Machine-learning estimates, not calculations

Calculations on a single Ga atom replacing Cd immediately neighbouring W on the Cd sublattice in zinc-blende CdTe with ML-estimated HSE06 yield a complex binding energy for total charge +3 of -0.42 eV.